KLiFe2Cl8 in C2/m / ML-r2SCAN+U+rVV10 / formation energy -1.41 eV per atom
La3STe2 in C2/m, no. 12 / ML-r2SCAN+rVV10 / formation energy -2.04 eV per atom